Within ML-r2SCAN+rVV10, a Sr<sub>12</sub>Ga<sub>3</sub>Te<sub>4</sub>(100) slab (space group #204) is found to have a work function of 2.7 eV.